Ni3AgSb8 in R-3, #148 | ML-DFT-PBEsol | electron-phonon resistivity at 300 K 23.1 μΩ-cm
Ti2V3SiO12 in Cc, #9, (201)-oriented surface | ML-DFT-r2SCAN | IP 5.54 eV
YbTe2 in I4/mcm, #140 | ML-DFT-HSE06 | predicted electronic band gap 0.00 eV
Ga in P6_3/mmc, #194, single gold impurity atom | ML-DFT-r2SCAN | heat of solution ΔH_sol from the pure element 0.03 eV
Rb3NaMn2Br9 in P-3m1 | ML-DFT-HSE06 | predicted electronic band gap 0.00 eV
Ga0.875In0.125Sb/In0.6875Ga0.3125As0.5Sb0.5 on InAs(110) | ML-HSE06+SOC (remark: this method failed a lab check) | VBM of the first layer relative to the second layer 0.25 eV
SnS2 in P1, #1, Sb at the Sn position (Sb(Sn)) | ML-DFT-HSE06 (remark: further charges may be stable) | (1+/0) level relative to the valence band maximum 1.52 eV
MnTa2O6 in P42/mnm, temperature: 300 | ML-DFT-r2SCAN | isotopically pure average lattice thermal conductivity at room temperature (r2SCAN, BTE) 6.4 W m⁻¹ K⁻¹
MgPd2Pb in I4/mmm, #139 | ML-DFT-r2SCAN | shear modulus G 26.9 GPa
MgO(100) covered by YSe(100) | ML-r2SCAN+rVV10 (remark: this method failed a lab check) | ideal work of separation 0.41 J/m^2
HoRh(110) contact to MgGeP2(101) | ML-r2SCAN+rVV10 with HSE06 band edges (remark: this method failed a lab check; 4f levels left out) | Schottky barrier Φn 0.75 eV
(SiO2)0.892(SrO)0.082(Y2O3)0.026 glass | ML-DFT-r2SCAN (remark: a learned potential made the glass) | formation energy E_f -2.99 eV atom⁻¹